At the ML-r²SCAN level, Ca3Ag3Mg8 [Immm] shows a reflectivity (633 nm) of 83.0 %. According to ML-r²SCAN, Y3Mg3Zn2 [P-62m] has a reflectivity (633 nm) of 61.0 %. At the ML-r²SCAN level, Ru5Fe4 [I4/mmm, #139] shows a reflectivity (633 nm) of 69.7 %. According to ML-r²SCAN, Mn3Co3SiGe2 [R-3, #148] has a reflectivity (633 nm) of 52.4 %. According to ML-r²SCAN, V2PdZn [Fm-3m, #225] has a reflectivity (633 nm) of 51.7 %. At the ML-r²SCAN level, Hf3Pd [Pm-3m, #221] shows a reflectivity (633 nm) of 66.7 %. At the ML-r²SCAN level, Mn3Ga [I4/mmm] shows a reflectivity (633 nm) of 50.9 %. According to ML-r²SCAN, Ga7Al3 [C2/m, #12] has a reflectivity (633 nm) of 92.3 %. According to ML-r²SCAN, MgRhPdSb [F-43m] has a reflectivity (633 nm) of 34.3 %. At the ML-r²SCAN level, SrCa4La2Zn7Ag2 [Cm, #8] shows a reflectivity (633 nm) of 66.0 %. At the ML-r²SCAN level, Ti12NiAl3 [P4/mmm, #123] shows a reflectivity (633 nm) of 57.1 %. At the ML-r²SCAN level, YFe3Pd2 [P6/mmm, #191] shows a reflectivity (633 nm) of 58.5 %. At the ML-r²SCAN level, Cu6SiAg6Sb2Au12 [R-3, #148] shows a reflectivity (633 nm) of 70.1 %. According to ML-r2SCAN+rVV10, TiFeNi2Te2O3 [P-1] has a reflectivity (633 nm) of 38.7 %. According to ML-r2SCAN+rVV10, Mg2Sb4As3O2 [P-1, #2] has a reflectivity (633 nm) of 44.6 %. At the ML-r²SCAN level, AlPdSe4 [P2/c, #13] shows a reflectivity (633 nm) of 42.9 %. At the ML-r²SCAN level, LiSn [P2/m, #10] shows a reflectivity (633 nm) of 73.7 %. According to ML-r²SCAN, Mg3Ga2IrZn3 [P-62m] has a reflectivity (633 nm) of 66.0 %. At the ML-r²SCAN level, Ca2Mg2Si3 [C2/m, #12] shows a reflectivity (633 nm) of 44.0 %. According to ML-r²SCAN, Zr4Ga15Sn3BRu [P4/mmm, #123] has a reflectivity (633 nm) of 62.7 %. According to ML-r²SCAN, La2Au3ZnGa4 [P-4m2, #115] has a reflectivity (633 nm) of 54.7 %. At the ML-r²SCAN level, Zr6AlGa [P4/mmm, #123] shows a reflectivity (633 nm) of 57.1 %. At the ML-r²SCAN level, Ba7YCo4Cu4C4 [Cm, #8] shows a reflectivity (633 nm) of 43.3 %. According to ML-r²SCAN, Zr3Si7In2 [Cm, #8] has a reflectivity (633 nm) of 57.0 %.